Values estimated by a neural network.

formula & space group & method & remark & result \\
\hline
glassy HfO2–ZnO–Ga2O3–SnO2 (38.2 mol% HfO2, 37.1 mol% ZnO, 12.4 mol% Ga2O3, 12.4 mol% SnO2) & - & ML-r2SCAN+rVV10 & a learned potential made the glass & formation energy per atom -2.52 eV per atom \\
rhombohedral Mg2Zr2Ir3 & R-3m & ML-r2SCAN meta-GGA & - & heat of formation -0.73 eV per atom \\